Estimated by a model fitted to DFT

1. GaN (gallium nitride) [#186], interstitial rhenium diffusion, wurtzite, q = +3: surrogate r²SCAN migration barrier 1.57 eV
2. beta-Ga2O3, nearest-neighbor C_i–Ga_i pair: ML-HSE binding energy for C_i^{2+} + Ga_i^{3+} → (C_i–Ga_i)^{5+} (positive means attraction) -1.49 eV
3. wurtzite AlN, nearest-neighbor Li_i–N_i pair: ML-HSE (remark: shallow levels aren't counted) ε(+/2+) − E_v 1.23 eV
4. hexagonal La2O3 [#164], nearest-neighbor C_O–C_O pair: ML-estimated HSE (remark: shallow levels aren't counted) ε(4-/2-) − E_v 4.7 eV
5. HfZrO4 [Pc], Ca on Zr's site next to Na on Hf's site, an ordered alloy: estimated HSE (remark: shallow levels aren't counted) ε(-/0) − E_v 1.03 eV
6. C [#227], nearest-neighbor P_C–O_i pair: ML-HSE (remark: shallow levels aren't counted) E_c − ε(-/+) 2.73 eV
7. ZrO2 [P21/c], Al migration by the interstitial mechanism, monoclinic, charge +3: ML-estimated r²SCAN migration barrier 2.21 eV
8. zircon-type ZrSiO4, nearest-neighbor C_Zr–Sc_Si pair: surrogate HSE (remark: shallow levels aren't counted) ε(2+/3+) − E_v 0.03 eV
9. m-HfO2, nearest-neighbor Hf_O–Va_Hf pair: surrogate HSE (remark: shallow levels aren't counted) ε(4-/3-) − E_v 5.02 eV
10. zinc-blende GaAs, nearest-neighbor W_Ga–W_Ga pair: ML-HSE binding energy for W_Ga^{0} + W_Ga^{0} → (W_Ga–W_Ga)^{0} (positive means attraction) 0.64 eV
11. rutile (TiO2), nearest-neighbor Be_Ti–Ni_i pair: surrogate HSE binding energy for Be_Ti^{2-} + Ni_i^{2+} → (Be_Ti–Ni_i)^{0} (positive means attraction) 0.86 eV
12. 4H-SiC, nearest-neighbor Ag_Si–Mg_Si pair: ML-estimated HSE binding energy for p-type limit, E_F = E_v (positive means attraction) 0.13 eV
13. ZnTe (zinc telluride) [#216], interstitial sulfur diffusion, zinc-blende, q = +2: surrogate HSE migration barrier 0.86 eV
14. hexagonal BN, nearest-neighbor Si_B–Sn_B pair: estimated HSE (remark: shallow levels aren't counted) ε(-/0) − E_v 4.31 eV
15. diamond cubic Si, nearest-neighbor Be_Si–Mn_i pair: estimated HSE binding energy for Be_Si^{2-} + Mn_i^{2+} → (Be_Si–Mn_i)^{0} (positive means attraction) 2.1 eV
16. α-quartz SiO2 [#154], nearest-neighbor P_O–Cu_i pair: ML-HSE binding energy for P_O^{-} + Cu_i^{-} → (P_O–Cu_i)^{2-} (positive means attraction) 0.24 eV
17. α-Al2O3, substitutional phosphorus on the oxygen site next to a vanadium interstitial: ML-predicted HSE (remark: shallow levels aren't counted) ε(2-/-) − E_v 7.72 eV
18. GaP (gallium phosphide) [#216], Va_Ga-mediated Sb_Ga diffusion, zinc-blende, q = -1: surrogate r²SCAN migration barrier 2.35 eV
19. β-Si3N4 [P63/m], La on Si's site next to Ti on Si's site: surrogate HSE binding energy for La_Si^{-} + Ti_Si^{0} → (La_Si–Ti_Si)^{-} (positive means attraction) 0.26 eV
20. InGaZnO4 (indium gallium zinc oxide) [#10], nearest-neighbor Al_Ga–Sc_In pair, long-range-ordered alloy: ML-HSE binding energy for p-type limit, E_F = E_v (positive means attraction) 0.01 eV
21. CaF2 [Fm-3m], Cl on F's site next to a vacancy of Ca: estimated HSE binding energy for n-type limit, E_F = E_c (positive means attraction) 0.99 eV
22. bixbyite In2O3 [Ia-3], Sn on In's site next to interstitial Cu: surrogate HSE binding energy for neutral pair from neutral constituents (positive means attraction) -0.3 eV
23. Sc2O3 (scandium oxide) [#206], Va_Sc-mediated La_Sc diffusion, bixbyite, q = -3: ML-r²SCAN migration barrier 2.97 eV
24. MgO (magnesium oxide) [#225], nearest-neighbor F_O–Zn_Mg pair: ML-HSE (remark: shallow levels aren't counted) ε(-/0) − E_v 6.42 eV